Estimated by a model fitted to DFT

According to estimated HSE, the (F_Si–S_C) defect complex in 4H-SiC (remark: shallow levels aren't counted) has a (1+/1−) defect level above the top of the valence band of 1.99 eV.
According to ML-HSE, the (K_Si–Mg_Hf) defect complex in HfSiO4 (I41/amd, tetragonal) (remark: shallow levels aren't counted) has a (0/1−) defect level above the top of the valence band of 1.28 eV.
At the ML-estimated HSE level, the (B_In–Hf_In) defect complex in bixbyite In2O3 (remark: shallow levels aren't counted) shows a (2+/1+) defect level above the top of the valence band of 0.41 eV.
According to estimated HSE, the (Y_Hf–Co_i) defect complex in monoclinic HfO2 (remark: shallow levels aren't counted) has a (1−/2−) defect level above the top of the valence band of 5.3 eV.
According to ML-HSE, P on Si's site next to Y on Si's site in diamond cubic Si (Fd-3m) (remark: shallow levels aren't counted) has a (2+/1+) defect level above the top of the valence band of 0.01 eV.
At the surrogate HSE level, the (S_N–Mn_i) defect complex in wurtzite GaN (P63mc, hexagonal) (remark: shallow levels aren't counted) shows a (4+/3+) defect level above the top of the valence band of 0.17 eV.
According to ML-HSE, the (Te_O–F_i) defect complex in InGaZnO4 (P2/m, monoclinic) (chemically ordered alloy) (remark: shallow levels aren't counted) has a (3+/2+) defect level above the top of the valence band of 0.82 eV.
According to ML-predicted HSE, the (Ca_Si–N_O) defect complex in zircon (ZrSiO4) (remark: shallow levels aren't counted) has a (5+/4+) defect level above the top of the valence band of 0.36 eV.
According to surrogate HSE, the (Be_i–C_i) defect complex in tetragonal SrTiO3 (I4/mcm, tetragonal) (remark: shallow levels aren't counted) has a (2+/1+) defect level above the top of the valence band of 2.98 eV.
According to ML-HSE, the (Bi_C–N_C) defect complex in cubic diamond (C) (remark: shallow levels aren't counted) has a (1+/0) defect level above the top of the valence band of 2.08 eV.
According to ML-predicted HSE, the (C_O–Mg_Cu) defect complex in cuprite Cu2O (remark: shallow levels aren't counted) has a (0/1−) defect level above the top of the valence band of 1.36 eV.
At the estimated HSE level, F on S's site next to Mn on W's site in 2H-WS2 (P63/mmc) (remark: shallow levels aren't counted) shows a (0/1−) defect level above the top of the valence band of 1.3 eV.
According to estimated HSE, the (C_Ge–Mo_Ge) defect complex in diamond-cubic Ge (remark: shallow levels aren't counted) has a (1+/0) defect level above the top of the valence band of 0.23 eV.
According to ML-estimated HSE, the (Ba_Al–V_La) defect complex in rhombohedral LaAlO3 (R-3c, rhombohedral) (remark: shallow levels aren't counted) has a (1+/0) defect level above the top of the valence band of 0.47 eV.
According to ML-predicted HSE, the (Sn_In–K_i) defect complex in cubic InP (F-43m, cubic) (remark: shallow levels aren't counted) has a (2+/0) defect level above the top of the valence band of 1.34 eV.
At the surrogate HSE level, the (W_Zr–Y_Zr) defect complex in monoclinic ZrO2 (P21/c, monoclinic) (remark: shallow levels aren't counted) shows a (0/1−) defect level above the top of the valence band of 3.74 eV.